Estimates, from a fitted model

# ML-estimated θ_D [kelvin]; ML-estimated thermal conductivity [W/(cm K)]
P₄HoV₂ 474, 0.0409
LaOsSi3 378, 0.218
Re0.92Ru0.08 414, 0.382
CoBiS 289, 0.0330
Sc0.25Li0.75Fe6Ge6 445, 0.0371
CO₄Ru 416, 0.090
GaMo2 446, 0.205
cubic YGa₃ (No. 221) 273, 0.466
Sr₂YRuCl₆ 225, 0.0077
SmTaSb₂ 234, 0.085
GeB2Au5 (I4/mcm) 170, 0.193
Mn2.8Hg0.1Ga0.9 372, 0.077
Li₂Pd₃P 244, 0.247
LaNi₂P₁.₈Ge₀.₂ 414, 0.125
ScNb₃ 235, 0.177
Ce6CdSb15 208, 0.0233
AgCl₂ (silver dichloride) 162, 0.0078
HoCu₁₀.₅₅Ga₁.₄₅ 310, 0.500
LuPPt 250, 0.125
PrCo₄Sn₆ 310, 0.093
Na3Ce3MoWS10 238, 0.0134
BaZnNiAs₂ 252, 0.139
InPt₅Ge 246, 0.176
Sr₂CuTe₀.₅₂W₀.₄₈O₆ 395, 0.0214
tetragonal AlGa₂P₃ (No. 119) 452, 0.298
EuMnSb₂ 206, 0.054
RbCuVO₄ 312, 0.0202
Cs₃YZrZnSe₆ 177, 0.0055
Cr₅PC₂ 659, 0.090
Sm0.25Ba0.75 112, 0.0449
Al4Si2RhB 492, 0.233
Fe₂Hf₂O₇ 479, 0.053